A fitted model's guesses for possibly hypothetical materials (not calculations):

ML-r2SCAN+rVV10 run on amorphous La66Al34 oxynitride with 35% N (remark: a learned potential made the glass) finished: Young modulus = 87 GPa